Machine-learned estimates follow: all values approximate what the named method would give, and none is a calculation or measurement. Some random noise has been added.

Density functional theory with ML-estimated r2SCAN puts the work of separation for the Au(001)-on-V-ended aluminium diboride-type VB2(0001) interface carrying 9.7e14 Mg atoms per square centimetre (remark: not checked against measurements) at 2.7 J/m².
The ML-estimated r2SCAN value of the relaxed work of separation (impurity left on the energetically preferred surface) for Mo(110) deposited over 3.8 atoms of H per square nanometre on C-ended ζ-Fe2N-type W2C(110) (remark: not checked against measurements) is 3.5 J/m².
At the ML-estimated r2SCAN+rVV10 level, the relaxed adhesion energy (work per area to split the interface, minimized over which surface keeps the impurity) for a layer of Pt(111) on a substrate of Ti-ended 211 MAX-type Ti2AlC(0001) with 10.6 O atoms per square nanometre sandwiched between them (remark: this method has passed no lab check, and failed one on pairs that react) is 0.9 J/m².
The ML-estimated r2SCAN relaxed separation work for MnP-type NiGe(210) covered first with Cl impurities at 8.0e14 cm⁻² and then with Cu(111) (remark: not checked against measurements) is 0.2 J/m2.
ML-estimated r2SCAN+rVV10 puts the work of separation (relaxed separated slabs minus the joined interface, per unit area, with the impurity on its preferred side) for an overlayer of In(101) on Nb-ended Nb2AlC(0001) (211 MAX structure) with S at a coverage of 1/2 ML at the buried interface (remark: this method has passed no lab check, and failed one on pairs that react) at 1.3 J/m².
Q: What is the ML-estimated r2SCAN+rVV10 relaxed separation work for Ir(111) on delafossite-type PtCoO2(01-12) with H at an areal density of 13.0 nm^-2 trapped beneath the film (remark: this method has passed no lab check, and failed one on pairs that react)? A: 1.4 J/m2.
For the relaxed interfacial work of separation of Al3Sc(111) on WSi2(001) (molybdenum disilicide structure) with 4.9 atoms/nm² of B trapped beneath the film (remark: this method has passed no lab check, and failed one on pairs that react), ML-estimated r2SCAN+rVV10 yields 2.62 J/m2.
Here the relaxed separation work for the Na(110)/TaN-ended TaN(0001) (ε-TaN structure) interface with F impurities at 2.1e14 cm⁻² (remark: not checked against measurements) is given by ML-estimated r2SCAN as 1.6 J/m2.
For the Bi(0001)/Al-ended 211 MAX-type V2AlC(0001) interface with 1.86 ML of S (remark: this method has passed no lab check, and failed one on pairs that react), the separation energy per unit area (after relaxation, impurity kept on the side that minimizes the energy) expected from ML-estimated r2SCAN+rVV10 is about 0.46 J/m².
The ML-estimated r2SCAN+rVV10 number for the separation energy per unit area (after relaxation, impurity kept on the side that minimizes the energy) of the In(101)/δ-MoN-type MoN(0001) interface with 6.2 atoms of Cl per square nanometre (remark: this method has passed no lab check, and failed one on pairs that react) is 1.3 J/m².
ML-estimated r2SCAN+rVV10 | the Ag(001)/rutile-type IrO2(101) junction incorporating 7.1e14 Cr atoms per square centimetre (remark: this method has passed no lab check, and failed one on pairs that react) | relaxed work of separation | about 2.0 J/m2
For reference, the ML-estimated r2SCAN relaxed adhesion energy (work per area to split the interface, minimized over which surface keeps the impurity) for Ni(111) deposited over S impurities at 1.0e15 cm⁻² on ZrO2(111) (baddeleyite structure) (remark: not checked against measurements) is 0.11 J/m².
For reference, the ML-estimated r2SCAN relaxed separation work for the interface between Bi(0001) and FeB-type TiSi(210) containing 11.7 O atoms per square nanometre (remark: not checked against measurements) is 0.18 J/m².
If ML-estimated r2SCAN is used for the Ni(111)/orthorhombic perovskite-type LaInO3(100) interface after the addition of a sheet density of 1.2e15 H atoms per cm² (remark: not checked against measurements), the resulting relaxed separation energy per unit area is 0.8 J/m2.
Based on ML-estimated r2SCAN, the relaxed film-substrate work of separation for a film of Al(111) on B-ended TaB2(0001) (aluminium diboride structure) with an amount of F equivalent to 0.11 ML at the interface (remark: not checked against measurements) is estimated at 1.3 J/m².
With ML-estimated r2SCAN, the relaxed work of adhesion for TaN(10-10) (tungsten carbide structure) covered first with a sheet density of 3.6e14 Mg atoms per cm² and then with Pb(111) (remark: not checked against measurements) is about 0.63 J/m2.
With ML-estimated r2SCAN, the work of adhesion (energy per area to part the interface into relaxed surfaces, leaving the impurity where the energy is lower) for a film of Ni(001) on RuO2(110) (rutile structure) with 11.5 Cl atoms per square nanometre at the interface (remark: not checked against measurements) is about 0.3 J/m².
If ML-estimated r2SCAN is used for the TiN(001)/ζ-Fe2N-type Mo2C(111) junction incorporating an amount of H equivalent to 1/4 ML (remark: not checked against measurements), the resulting interfacial work of separation (both surfaces relaxed, impurity retained by the one that binds it more strongly) is 1.62 J/m2.
